In addition, the ML-estimated enthalpy of formation from the elements of In2Pd is -0.46 eV atom⁻¹. In addition, the ML-estimated enthalpy of formation from the elements of KCeF5 (No. 14) is -3.75 eV atom⁻¹. In addition, the ML-estimated enthalpy of formation from the elements of Na2MoSe4 is -0.78 eV atom⁻¹. In addition, the ML-estimated enthalpy of formation from the elements of VAsO is -1.45 eV atom⁻¹. In addition, the ML-estimated enthalpy of formation from the elements of Sc2HgPd2 is -0.80 eV atom⁻¹. In addition, the ML-estimated enthalpy of formation from the elements of RbAg9Te5 is -0.23 eV atom⁻¹.